tetragonal Zr4Au3In in P4/mmm / ML-DFT (r2SCAN) / hydrostatic bulk modulus: 129 GPa
hexagonal Ba4Mn7Al12CuRh in P-62m / ML-DFT (r2SCAN) / hydrostatic bulk modulus: 53 GPa
orthorhombic TaTiB2 in Amm2 / ML-DFT (r2SCAN) / hydrostatic bulk modulus: 257 GPa
triclinic C6H6CdN4 in P-1 / ML-r2SCAN+rVV10 / hydrostatic bulk modulus: 10 GPa
monoclinic Y2Fe2Ge2Sn in C2/m / ML-DFT (r2SCAN) / hydrostatic bulk modulus: 90 GPa
orthorhombic Rb3CuS2 in Ibam / ML-DFT (r2SCAN) / hydrostatic bulk modulus: 21 GPa
cubic InGaAs in F-43m / ML-DFT (r2SCAN) / hydrostatic bulk modulus: 53 GPa
NaCdO2 in C2/m / ML-r2SCAN+U / hydrostatic bulk modulus: 80 GPa
ZrNi7As2 in I4/mmm / ML-DFT (r2SCAN) / hydrostatic bulk modulus: 174 GPa
CaLaIr4 in F-43m / ML-DFT (r2SCAN) / hydrostatic bulk modulus: 185 GPa
cubic SrMgNiH4 in P2_13 / ML-DFT (r2SCAN) / hydrostatic bulk modulus: 51 GPa
tetragonal MnSn4Au5 in P4/mmm / ML-DFT (r2SCAN) / hydrostatic bulk modulus: 90 GPa
tetragonal FeMnRh4In2 in P4/mmm / ML-DFT (r2SCAN) / hydrostatic bulk modulus: 185 GPa
tetragonal Y2W4GeSi3 in P-4m2 / ML-DFT (r2SCAN) / hydrostatic bulk modulus: 176 GPa
Ca3CrGaAg4Pd16 in Amm2 / ML-DFT (r2SCAN) / hydrostatic bulk modulus: 123 GPa
trigonal Pd3Mg2Sb in P-3m1 / ML-DFT (r2SCAN) / hydrostatic bulk modulus: 119 GPa
rhombohedral GeFe3Sn2(PO4)6 in R-3m / ML-r2SCAN+U / hydrostatic bulk modulus: 116 GPa
hexagonal Ca5Fe19P12 in P-62m / ML-DFT (r2SCAN) / hydrostatic bulk modulus: 98 GPa
orthorhombic Mg2PdB6 in Pbam / ML-DFT (r2SCAN) / hydrostatic bulk modulus: 179 GPa
tetragonal Sr3ZrTa2Sn2Rh7 in P4mm / ML-DFT (r2SCAN) / hydrostatic bulk modulus: 97 GPa
orthorhombic Sr2GeBiRuO6 in Pnma / ML-DFT (r2SCAN) / hydrostatic bulk modulus: 92 GPa
triclinic GdAlTiO5 in P-1 / ML-r2SCAN+U / hydrostatic bulk modulus: 165 GPa
monoclinic Bi5Cu4O10 in C2/m / ML-DFT (r2SCAN) / hydrostatic bulk modulus: 55 GPa
V2CrCo in P4/mmm / ML-DFT (r2SCAN) / hydrostatic bulk modulus: 179 GPa
orthorhombic Cs2GeO2 in Immm / ML-DFT (r2SCAN) / hydrostatic bulk modulus: 23 GPa
triclinic Zr6FeB2 in P1 / ML-DFT (r2SCAN) / hydrostatic bulk modulus: 115 GPa
tetragonal Cu8Al in I-4m2 / ML-DFT (r2SCAN) / hydrostatic bulk modulus: 158 GPa
monoclinic Fe2HgOs2Pd6 in Cc / ML-DFT (r2SCAN) / hydrostatic bulk modulus: 187 GPa
Y6Bi5Se in C2/m / ML-r2SCAN+rVV10 / hydrostatic bulk modulus: 63 GPa
monoclinic Sr4C2O in P2_1/m / ML-r2SCAN+rVV10 / hydrostatic bulk modulus: 29 GPa
NdZnSbN in P4/nmm / ML-r2SCAN+rVV10 / hydrostatic bulk modulus: 63 GPa
orthorhombic YTmTeSeS in Cmc2_1 / ML-r2SCAN+rVV10 / hydrostatic bulk modulus: 51 GPa